Predictions of a model fitted to DFT (not calculations):

Cu(Re) alloy at 850 K by ML-r2SCAN meta-GGA => free energy of grain boundary segregation -0.26 eV
Au(Ir) alloy at 800 K by ML-r2SCAN meta-GGA => free energy of grain boundary segregation -0.06 eV
W(H) alloy at 700 K by ML-r2SCAN meta-GGA => free energy of grain boundary segregation -1.40 eV
Br in Ni at 550 K by ML-r2SCAN meta-GGA => free energy of grain boundary segregation -1.27 eV
I in Ta at 600 K by ML-r2SCAN meta-GGA => free energy of grain boundary segregation -1.24 eV
La in Rh at 850 K by ML-r2SCAN meta-GGA => free energy of grain boundary segregation -1.78 eV
Al(Ca) alloy at 450 K by ML-r2SCAN meta-GGA => free energy of grain boundary segregation -1.12 eV
Al(Sc) alloy at 700 K by ML-r2SCAN meta-GGA => free energy of grain boundary segregation -0.37 eV